Surrogate-model predictions for known or invented materials (not simulated directly).

At the ML-r²SCAN level, La2Y3Ga24Te4Pd22 in P1 shows a plasma energy ħω_p of 2.64 eV. At the ML-r²SCAN+rVV10 level, a-Hf44Al18Te38 (remark: a learned potential made the glass) shows a Young's modulus (Y) of 64 GPa. According to ML-HSE06, Tl4Ta2S11 in P-1, triclinic has an estimated band gap of 2.10 eV. At the ML-r²SCAN+rVV10 level, amorphous S37Sb20Se43 (remark: a learned potential made the glass) shows an energy of formation of -0.02 eV/atom.